Machine-learning estimates, not calculations

Q: What does ML-r²SCAN give for Br migration by the interstitial mechanism in LaAlO3 (R-3c) (rhombohedral, charge -1)?
A: The migration barrier is 1.28 eV.

Q: What does ML-r²SCAN give for the La–vacancy pair moving on the B sublattice in BAs (F-43m) (zinc-blende, charge state +3)?
A: The migration barrier is 4.02 eV.

Q: What does ML-estimated r²SCAN give for Al hopping between interstitial positions in In<sub>2</sub>O<sub>3</sub> (Ia-3) (bixbyite, charge state +1)?
A: The migration barrier is 1.38 eV.

Q: What does ML-estimated r²SCAN give for the Te–vacancy pair moving on the O sublattice in LiTaO<sub>3</sub> (R3c) (rhombohedral, charge state +2)?
A: The migration barrier is 2.77 eV.

Q: What does ML-estimated r²SCAN give for Co hopping between interstitial positions in Ga<sub>2</sub>O<sub>3</sub> (C2/m) (β-phase, charge state +2)?
A: The migration barrier is 0.28 eV.

Task: estimate the estimated r²SCAN result for Cu hopping between interstitial positions in BN (F-43m) (zinc-blende, charge state 0).
Answer: migration barrier 0.61 eV

Q: What does surrogate r²SCAN give for the Nb–vacancy pair moving on the Ca sublattice in CaF<sub>2</sub> (Fm-3m) (fluorite-type, charge state -1)?
A: The migration barrier is 2.58 eV.

Q: What does ML-predicted r²SCAN give for the Zr–vacancy pair moving on the C sublattice in SiC (P6<sub>3</sub>mc) (4H, charge state -2)?
A: The migration barrier is 4.31 eV.

Q: What does ML-HSE06 give for the P–vacancy pair moving on the O sublattice in TiO<sub>2</sub> (P4<sub>2</sub>/mnm) (rutile, charge state +1)?
A: The migration barrier is 1.82 eV.

Q: What does estimated r²SCAN give for Ni hopping between interstitial positions in ZnO (charge state +3)?
A: The migration barrier is 0.85 eV.

Q: What does ML-HSE06 give for Ru migration by the interstitial mechanism in ZrO2 (P42/nmc) (tetragonal, charge +4)?
A: The migration barrier is 2.78 eV.

Q: What does ML-r²SCAN give for Sb hopping between interstitial positions in Sc<sub>2</sub>O<sub>3</sub> (Ia-3) (bixbyite, charge state +5)?
A: The migration barrier is 2.5 eV.

Task: estimate the ML-predicted r²SCAN result for Ge hopping between interstitial positions in Cu<sub>2</sub>O (Pn-3m) (cuprite, charge state +4).
Answer: migration barrier 0.93 eV

Q: What does ML-r²SCAN give for H migration by the vacancy mechanism in Ag (Fm-3m) (fcc, on Ag's site, paired with a vacancy of Ag)?
A: The migration barrier is 0.42 eV.

Task: estimate the ML-estimated HSE06 result for As migration by the interstitial mechanism in YOF (R-3m) (rhombohedral, charge +3).
Answer: migration barrier 1.83 eV

Q: What does estimated r²SCAN give for Br migration by the vacancy mechanism in HfO2 (Pca21) (polar orthorhombic, on O's site, paired with a vacancy of O, charge +1)?
A: The migration barrier is 2.92 eV.

Q: What does estimated r²SCAN give for W hopping between interstitial positions in AlAs (charge state +4)?
A: The migration barrier is 1.9 eV.

Task: estimate the ML-r²SCAN result for Be hopping between interstitial positions in C (Fd-3m) (diamond-cubic, charge state 0).
Answer: migration barrier 1.61 eV

Task: estimate the ML-r²SCAN result for Pt hopping between interstitial positions in BeO (P6<sub>3</sub>mc) (wurtzite, charge state 0).
Answer: migration barrier 1.09 eV

Q: What does ML-predicted r²SCAN give for Co hopping between interstitial positions in Al<sub>2</sub>O<sub>3</sub> (C2/m) (θ-phase, charge state +2)?
A: The migration barrier is 0.46 eV.

Task: estimate the estimated r²SCAN result for Cd hopping between interstitial positions in HfSiO<sub>4</sub> (I4<sub>1</sub>/amd) (zircon-type, charge state +2).
Answer: migration barrier 0.15 eV

Q: What does surrogate r²SCAN give for the Fe–vacancy pair moving on the Zn sublattice in ZnSe (charge state -3)?
A: The migration barrier is 1.27 eV.

Q: What does surrogate r²SCAN give for the Ni–vacancy pair moving on the Si sublattice in Si (charge state 0)?
A: The migration barrier is 1.32 eV.

Q: What does surrogate r²SCAN give for W hopping between interstitial positions in MoS<sub>2</sub> (P6<sub>3</sub>/mmc) (bulk 2H, charge state +3)?
A: The migration barrier is 1.55 eV.